{"compound": "rhombohedral MgGeS3", "space_group": "No. 148", "system": "Vac_Ge (q = 0), Ge-rich", "method": "ML-DFT-r2SCAN", "defect formation enthalpy ΔHf [eV]": 3.07}